{"compound": "amorphous Fe54Ta37B9", "method": "ML-r2SCAN", "remark": "a learned potential made the glass", "mean bond distance [Å]": 2.68}
{"compound": "amorphous Te-Hf-Zr-O (cation ratio Te:Hf:Zr = 75:18:7)", "method": "ML-r2SCAN+rVV10", "remark": "a learned potential made the glass", "mean bond distance [Å]": 2.01}
{"compound": "amorphous indium tin silicon oxide (In0.86Sn0.09Si0.05O1.57)", "method": "ML-r2SCAN+rVV10", "remark": "a learned potential made the glass", "mean bond distance [Å]": 2.13}
{"compound": "amorphous Te-Si-Mg (25 at.% Si and 11 at.% Mg, balance Te)", "method": "ML-r2SCAN+rVV10", "remark": "a learned potential made the glass", "mean bond distance [Å]": 2.57}
{"compound": "amorphous hafnium zirconium lanthanum oxide (Zr/(Hf+Zr+La) = 0.19, La/(Hf+Zr+La) = 0.09)", "method": "ML-r2SCAN+rVV10", "remark": "a learned potential made the glass", "mean bond distance [Å]": 2.15}
{"compound": "amorphous Sr-C-N (36 at.% C and 19 at.% N, balance Sr, density 2.477 g/cm³)", "method": "ML-r2SCAN+rVV10", "remark": "a learned potential made the glass", "mean bond distance [Å]": 2.46}
{"compound": "amorphous Te-Sb-Ga-Ge (23 at.% Sb, 22 at.% Ga and 7 at.% Ge, balance Te)", "method": "ML-r2SCAN+rVV10", "remark": "a learned potential made the glass", "mean bond distance [Å]": 2.74}
{"compound": "amorphous W71Al13B10Zr6", "method": "ML-r2SCAN", "remark": "a learned potential made the glass", "mean bond distance [Å]": 2.82}